| Compound | Method | Remark | Interfacial work of separation [J/m^2] |
|---|---|---|---|
| SnS2 (0001) [P-3m1]/KTaO3 (100) [Pm-3m] | ML-r2SCAN+rVV10 | this method failed a lab check | 0.25 |
| Ni3C (10-14) [R-3c]/TiB (001) [Pnma] | ML-r2SCAN+rVV10 | this method failed a lab check | 5.23 |
| I41/a CaWO4(001) on F-43m ZnS(110) | ML-r2SCAN+rVV10 | this method failed a lab check | 0.46 |
| ScPt3 (100) [Pm-3m]/Cu6Sn5 (110) [C2/c] | ML-r2SCAN+rVV10 | this method failed a lab check | 3.27 |
| Co2FeGa (100) [Fm-3m]/Ge2As2Te5 (0001) [P-3m1] | ML-r2SCAN+rVV10 | this method failed a lab check | 2.21 |
| P63/mmc Sc2O2S(0001) on R-3c Al2O3(01-12), fit 2 | ML-r2SCAN+rVV10 | this method failed a lab check | 1.62 |
| I41md TaAs(101) on R-3c Al2O3(01-12) | ML-r2SCAN+rVV10 | this method failed a lab check | 1.10 |
| HfZrO4 (001) [P-1] [baddeleyite (001)]/Pb2ZrTiO6 (110) [I4mm] [perovskite (100)] | ML-r2SCAN+rVV10 | this method failed a lab check | 2.23 |